A fitted model's guesses for possibly hypothetical materials (not first-principles results)

crystal; space group; system; theory; remark; result
V₃Ga on top of a-ZrO₂; -; -; ML-r²SCAN; "a learned potential made the glass; this method failed a lab check"; Φm,eff 4.03 eV
Sr₃GeTa₂O₉; P3̄m1; -; ML-r²SCAN; -; bulk elastic modulus 143 GPa
TbSF; P2₁3; -; ML-r²SCAN; -; electronic part of the relative permittivity at the r²SCAN level 4.72
B₇In₈BiSb₁₆; P1; -; ML-HSEsol; -; estimated bandgap 0.22 eV
FeNi₂Pd₆; P3̄; neutral vacant Ni site, Ni-rich; ML-r²SCAN; -; formation enthalpy 1.19 eV
Mn2(SiO3)3; P-1; -; ML-r2SCAN+U; -; effective mass of a hole (m*h) 11.8 m₀
ordered FrI₀.₅Cl₀.₅; R3̄m; -; ML-HSE; -; estimated bandgap 4.59 eV
(101)-oriented Cu₂PtRuO₅ surface; P2/m; -; ML-r²SCAN; -; work function 5.34 eV
Y₂Ag₃CuSn₄; P4̄m2; -; ML-r²SCAN; -; unscreened plasma frequency 4.22 eV
(100)-oriented ScCrNp₂S₈ surface; Imm2; -; ML-r²SCAN; -; surface formation energy 0.48 J/m^2
amorphous Ge21Te79; -; -; an ML model of a learned potential; -; density 5.38 g/cm^3
In₀.₂₅Ga₀.₇₅As₀.₁₈₇₅Sb₀.₈₁₂₅/InAsP (P fraction 0.875) heterostructure, (001) orientation, at the in-plane lattice constant of GaSb; -; -; ML-HSE06+SOC; this method failed a lab check; conduction band step from the first layer to the second layer -0.18 eV
MgSn2Zn; Fm-3m; -; ML-r2SCAN, quasi-harmonic to first order; -; r²SCAN orientation-averaged coefficient of linear thermal expansion at 300 K 24.4 10⁻⁶/K
PbGdV₃Ge₃O₁₃; P6₃; temperature: 300; ML-r²SCAN; -; isotopically pure average lattice thermal conductivity at 300 K (r2SCAN, BTE) 1.48 W/m·K
amorphous Ge₀.₃₃Si₀.₂Se₀.₄₇; -; -; ML-HSE; a learned potential made the glass; estimated bandgap without tail states 1.91 eV
La₃AsS₆; Cmc2₁; at 300 kelvin; ML-r²SCAN; -; lattice thermal conductivity κl in the absence of isotopic disorder 1.21 W/m·K